These notes report only estimates from a machine-learned model of what the named methods would give, not calculations or measurements. Some random noise has been added.

The ML-HSE06 value of the binding energy (positive if they attract) (between neutral defects) for Be on Ge's site next to W on Ge's site in zinc-blende SiGe (F-43m, an ordered alloy) is 0.1 eV.
For Na on Si's site next to interstitial S in zinc-blende SiGe (F-43m, an ordered alloy), we find the ML-HSE06 binding energy (positive if they attract) (between neutral defects) to be 2.42 eV.
Within ML-HSE06, the interstitial detachment energy (cost of moving the added interstitial far from the cluster, all species neutral) for Pd at an interstitial site attached to the Zn2V cluster in diamond cubic Si (Fd-3m) comes to 2.9 eV.
Within the ML-HSE06 approximation, the attachment energy (one extra neutral interstitial joining a neutral cluster, positive if bound) for diamond cubic Si containing interstitial Zr attached to a dopant-vacancy complex of composition N3V takes the value about 2.8 eV.
Q: What is the ML-HSE06 total binding energy (fully separated minus clustered, neutral charge states throughout) for the vacancy-dopant cluster N4V in diamond-cubic Ge (Fd-3m)? A: 7.37 eV.
This section concerns Ru on Si's site next to interstitial O in diamond cubic Si (Fd-3m), whose pairing energy for neutral pair from neutral constituents (positive means attraction) in ML-HSE06 is 0.6 eV.
The entry for the complex formed when the Au_i defect joins a dopant-vacancy complex of composition In3V in Si-I records the ML-HSE06 sequential binding energy (energy with which the preformed neutral cluster holds one further neutral interstitial) as about 3.6 eV.
For the complex formed when one H atom in an interstitial position joins the C2V complex in Si (remark: all defects neutral), the stepwise interstitial binding energy at the ML-HSE06 level of theory is about 3.31 eV.
For the B–F complex (B_{Ge}–F_{Ge}) in zincblende Si₀.₅Ge₀.₅ (an ordered alloy), the Eb (neutral pair from neutral constituents, positive = bound) at the ML-HSE06 level of theory is 1.0 eV.
For a nitrogen–zinc defect pair (N_Si–Zn_Si) in zinc-blende SiGe (alloy with ordered site occupancy), the pairing energy (positive means attraction) for neutral pair from neutral constituents at the ML-HSE06 level of theory is 1.06 eV.
